Within ML-DFT (r2SCAN), orthorhombic Y₂Zn₄Si₁₅Ru₉ (Ibam) is found to have a vm of 4.32 km/s.
tetragonal BaPd₉Cr₂ (P4/mmm) was studied in ML-DFT (r2SCAN), where its vm equals 2.22 km/s.
hexagonal Au₄SrB (P6/mmm) was studied in ML-DFT (r2SCAN), where its vm equals 1.56 km/s.
rhombohedral NiK₄F₆ (R3̄c) was studied in ML-r2SCAN+U, where its vm equals 2.85 km/s.
Within ML-DFT (r2SCAN), orthorhombic Ac₂Ba₂O₅ (Pnma) is found to have a vm of 2.10 km/s.
Within ML-DFT (r2SCAN), orthorhombic Zn₅Pt₂La (Immm) is found to have a vm of 1.85 km/s.
Within ML-DFT (r2SCAN), monoclinic SnRu₂Sr₂ (C2/c) is found to have a vm of 2.40 km/s.
Within ML-DFT (r2SCAN), Y2InAu (Cmcm) is found to have a vm of 2.23 km/s.
hexagonal CuScSr₄Sb₂ (P6̄m2) was studied in ML-r2SCAN+rVV10, where its vm equals 2.07 km/s.
Sc14ZrAl (Amm2) was studied in ML-DFT (r2SCAN), where its vm equals 3.58 km/s.
Within ML-DFT (r2SCAN), monoclinic Mg₂Ge₂AsP₃ (C2) is found to have a vm of 3.61 km/s.
trigonal Ca₂PGaS₆ (P3̄m1) was studied in ML-r2SCAN+rVV10, where its vm equals 2.45 km/s.
Cr(OH)2 (C2/m) was studied in ML-r2SCAN+U+rVV10, where its vm equals 4.01 km/s.
rhombohedral Cr₃NiS₆ (R3̄) was studied in ML-DFT (r2SCAN), where its vm equals 3.51 km/s.
LaBi6SbS12 (P21/m) was studied in ML-r2SCAN+rVV10, where its vm equals 1.93 km/s.
YAsTeS3 (P-1) was studied in ML-r2SCAN+rVV10, where its vm equals 1.88 km/s.